Surrogate-model predictions for possibly hypothetical materials (not calculations).

We ran ML-r2SCAN+rVV10 on the MnP-structured IrSi(010)–Cu₃Au(111) interface (remark: this method failed a lab check) and found that its work of separation is 3.16 J m⁻².
When the B-type pentoxide-structured Nb₂O₅(100)–Zn(0001) interface is calculated with ML-r2SCAN+rVV10 (remark: this method failed a lab check), the work of separation is 0.53 J m⁻².
When the ζ-Fe2N-structured W₂C(111)–Ag(001) interface is calculated with ML-r2SCAN+rVV10 (remark: this method failed a lab check), the work of separation is 2.46 J m⁻².
When the Al-terminated 211 MAX-structured Nb₂AlC(0001)–Rh(111) interface is calculated with ML-r2SCAN+rVV10 (remark: this method failed a lab check), the work of separation is 5.10 J m⁻².
When Sn(100) on B-ended TaB2(0001) (aluminium diboride structure) is calculated with ML-r2SCAN+rVV10 (remark: this method failed a lab check), the work of separation is 1.45 J m⁻².
We ran ML-r2SCAN+rVV10 on the fluorite-structured CeO₂(111)–Zn(0001) interface (remark: this method failed a lab check) and found that its work of separation is 0.92 J m⁻².
We ran ML-r2SCAN+rVV10 on V(110) on W-ended W2B(001) (CuAl2 structure) (remark: this method failed a lab check) and found that its work of separation is 5.84 J m⁻².
We ran ML-r2SCAN+rVV10 on the rock salt-structured HfC(110)–Ag(001) interface (remark: this method failed a lab check) and found that its work of separation is 2.54 J m⁻².
When the TiSi₂(001) (C54 type)–Ni(111) interface is calculated with ML-r2SCAN+rVV10 (remark: this method failed a lab check), the work of separation is 4.45 J m⁻².
When the monoclinic tungsten trioxide-structured WO₃(001)–Cd(0001) interface is calculated with ML-r2SCAN+rVV10 (remark: this method failed a lab check), the work of separation is 0.62 J m⁻².
When the C(111) (diamond type)–Pd(111) interface is calculated with ML-r2SCAN+rVV10 (remark: this method failed a lab check), the work of separation is 2.15 J m⁻².
We ran ML-r2SCAN+rVV10 on Sr(001) on Al2SiO5(101) (andalusite structure) (remark: this method failed a lab check) and found that its work of separation is 1.07 J m⁻².
We ran ML-r2SCAN+rVV10 on the Fe2P-structured Pd₂Si(112̄1)–Au(001) interface (remark: this method failed a lab check) and found that its work of separation is 2.60 J m⁻².
When the TiSi₂(001) (C54 type)–Hf(0001) interface is calculated with ML-r2SCAN+rVV10 (remark: this method failed a lab check), the work of separation is 4.08 J m⁻².
When the berlinite-structured GaPO₄(011̄2)–NiAl(110) interface is calculated with ML-r2SCAN+rVV10 (remark: this method failed a lab check), the work of separation is 0.89 J m⁻².
When the calcite-structured MgCO₃(101̄4)–Ru(0001) interface is calculated with ML-r2SCAN+rVV10 (remark: this method failed a lab check), the work of separation is 0.69 J m⁻².
We ran ML-r2SCAN+rVV10 on the CrB-structured YSi(010)–Ag(001) interface (remark: this method failed a lab check) and found that its work of separation is 1.82 J m⁻².
We ran ML-r2SCAN+rVV10 on Co(0001) on V2C(111) (ζ-Fe2N structure) (remark: this method failed a lab check) and found that its work of separation is 3.85 J m⁻².
We ran ML-r2SCAN+rVV10 on the Al₂O₃(011̄2) (corundum type)–Ce(001) interface (remark: this method failed a lab check) and found that its work of separation is 1.77 J m⁻².
We ran ML-r2SCAN+rVV10 on the anti-CdI2-structured Ta₂C(011̄1)–Au(111) interface (remark: this method failed a lab check) and found that its work of separation is 3.04 J m⁻².
We ran ML-r2SCAN+rVV10 on Pb(001) on MoB2(10−14) (rhombohedral MoB2 structure) (remark: this method failed a lab check) and found that its work of separation is 1.59 J m⁻².
We ran ML-r2SCAN+rVV10 on NiAl(110) on ZnF2(110) (rutile structure) (remark: this method failed a lab check) and found that its work of separation is 0.74 J m⁻².
When the rock salt-structured NaCl(001)–Na(110) interface is calculated with ML-r2SCAN+rVV10 (remark: this method failed a lab check), the work of separation is 0.19 J m⁻².
We ran ML-r2SCAN+rVV10 on Cr(110) on Co-ended CoSi(111) (FeSi structure) (remark: this method failed a lab check) and found that its work of separation is 4.06 J m⁻².